Machine-learning estimates, not calculations

## zinc-blende Si₀.₅Ge₀.₅, pair made of germanium-site arsenic and silicon-site phosphorus, an ordered alloy
ML-HSE results
binding energy (positive if they attract) (As_Ge(+1) + P_Si(+1) + e⁻ → As_Ge–P_Si(+1)): -0.04 eV

## rutile GeO₂, pair made of germanium-site phosphorus and germanium-site scandium
surrogate HSE results
remark: shallow levels aren't counted
transition level above valence band (+1/0): 0.31 eV

## m-HfO₂, pair made of hafnium-site lithium and beryllium in an interstitial position
ML-estimated HSE results
remark: shallow levels aren't counted
transition level above valence band (-1/-3): 5.38 eV

## cubic AsB [F4̄3m], pair made of antisite boron on the arsenic sublattice and boron-site hafnium
ML-HSE results
binding energy (positive if they attract) (B_As(-2) + Hf_B(+1) → B_As–Hf_B(-1)): 1.8 eV

## 2H-MoS2 [P63/mmc], C on S's site next to Na on Mo's site
estimated HSE results
remark: shallow levels aren't counted
transition level above valence band (0/-1): 0.52 eV

## cuprite Cu₂O [Pn3̄m], nitrogen diffusing interstitially, charge state +1
ML-predicted HSE results
migration barrier: 1.25 eV

## cubic O₃Y₂ [Ia3̄], pair made of oxygen-site chlorine and oxygen-site chlorine
ML-predicted HSE results
binding energy (positive if they attract) (Fermi level at mid-gap): 0.08 eV

## Si, pair made of manganese in an interstitial position and nickel in an interstitial position
ML-HSE results
remark: shallow levels aren't counted
transition level below conduction band (+1/0): 0.2 eV

## β-Ga₂O₃, pair made of gallium-site lithium and oxygen-site tellurium
surrogate HSE results
remark: shallow levels aren't counted
transition level above valence band (+2/0): 2.31 eV

## 2H-WS2 [P63/mmc], Se on S's site next to a vacancy of S
ML-predicted HSE results
binding energy (positive if they attract) (Fermi level at the conduction band's bottom): 0.06 eV

## Ge, pair made of a substitutional arsenic impurity and a substitutional iron impurity
ML-HSE results
binding energy (positive if they attract) (Fermi level at the valence band's top): 0.23 eV

## antiferrodistortive O₃SrTi, pair made of strontium-site arsenic and titanium-site yttrium
estimated HSE results
remark: shallow levels aren't counted
transition level above valence band (0/-2): 2.81 eV

## ordered Hf₀.₅Zr₀.₅O₂ [Pc], pair made of hafnium-site barium and copper in an interstitial position, an ordered alloy
surrogate HSE results
binding energy (positive if they attract) (Fermi level at the conduction band's bottom): 0.3 eV

## wurtzite AlN [P63mc], Fe on Al's site next to P on N's site
ML-estimated HSE results
remark: shallow levels aren't counted
transition level below conduction band (+4/+3): 5.57 eV

## InGaZnO₄ (indium gallium zinc oxide) [P2/m], pair made of indium-site cadmium and indium-site germanium, an ordered alloy
ML-predicted HSE results
remark: shallow levels aren't counted
transition level above valence band (+1/0): 0.34 eV

## rhombohedral LaAlO3 [R-3c], C on Al's site next to Ga on Al's site
surrogate HSE results
binding energy (positive if they attract) (C_Al(+3) + Ga_Al(0) → C_Al–Ga_Al(+3)): 0.09 eV

## bixbyite In2O3 [Ia-3], C on O's site next to S on O's site
estimated HSE results
remark: shallow levels aren't counted
transition level below conduction band (+4/+2): 0.61 eV

## GaN (gallium nitride), pair made of gallium-site tantalum and carbon in an interstitial position
ML-predicted HSE results
remark: shallow levels aren't counted
transition level above valence band (+3/+2): 0.43 eV

## ceria (CeO2) [Fm-3m], La on Ce's site next to interstitial vanadium (V, which isn't a vacancy)
ML-HSE results
binding energy (positive if they attract) (La_Ce(-1) + vanadium_i(+4) → La_Ce–vanadium_i(+3)): 0.96 eV

## AlAs (aluminum arsenide), pair made of arsenic-site sulfur and fluorine in an interstitial position
estimated HSE results
binding energy (positive if they attract) (between neutral defects): 2.49 eV

## low quartz (O₂Si), pair made of iron in an interstitial position and potassium in an interstitial position
ML-predicted HSE results
binding energy (positive if they attract) (Fe_i(0) + K_i(-1) → Fe_i–K_i(-1)): 0.83 eV

## alpha-Al2O3 [R-3c], Zn on Al's site next to interstitial vanadium (V, which isn't a vacancy)
estimated HSE results
binding energy (positive if they attract) (Zn_Al(-1) + vanadium_i(-1) → Zn_Al–vanadium_i(-2)): 0.15 eV

## beta-N₄Si₃, pair made of nitrogen-site carbon and silicon-site carbon
surrogate HSE results
binding energy (positive if they attract) (C_N(-1) + C_Si(-2) → C_N–C_Si(-3)): 0.03 eV

## GaAs (gallium arsenide), pair made of gallium-site rhenium and sodium in an interstitial position
ML-estimated HSE results
remark: shallow levels aren't counted
transition level above valence band (+1/0): 0.93 eV

## 4H-SiC [P63mc], Se on Si's site next to interstitial F
surrogate HSE results
binding energy (positive if they attract) (between neutral defects): 3.08 eV

## A-type La₂O₃, pair made of lanthanum-site zirconium and beryllium in an interstitial position
ML-HSE results
binding energy (positive if they attract) (Fermi level at mid-gap): 0.35 eV

## CdTe (cadmium telluride), manganese diffusing interstitially, charge state +3
ML-estimated r²SCAN results
migration barrier: 0.75 eV

## wurtzite BeO, pair made of beryllium-site boron and beryllium-site germanium
ML-estimated HSE results
binding energy (positive if they attract) (B_Be(-2) + Ge_Be(-2) → B_Be–Ge_Be(-4)): 1.14 eV

## anatase (O₂Ti), pair made of titanium-site potassium and sodium in an interstitial position
estimated HSE results
binding energy (positive if they attract) (Fermi level at the host's own trapped hole's level): 0.13 eV

## 2H-Se₂W, pair made of selenium-site fluorine and tungsten-site sodium
ML-HSE results
binding energy (positive if they attract) (F_Se(+1) + Na_W(-2) → F_Se–Na_W(-1)): 2.59 eV

## InP (indium phosphide), pair made of phosphorus-site carbon and indium-site yttrium
surrogate HSE results
remark: shallow levels aren't counted
transition level above valence band (0/-1): 0.06 eV

## bixbyite O₃Sc₂ [Ia3̄], migration of the W_Sc–V_Sc pair, charge state 0
ML-predicted HSE results
migration barrier: 3.42 eV